Compound, Space group, Functional, me* [m_e]
ScTaO4, P2/c, "ML-r2SCAN+rVV10, without spin-orbit coupling, over all directions", 2.12